Learned estimates of DFT results:

Ga4Sb6As9Pd21 [I4/mmm]; ML-r²SCAN; reflectance at 450 nm: 62 %
CoNi4Ag3Ir6 [Im-3m]; ML-r²SCAN; reflectance at 450 nm: 67 %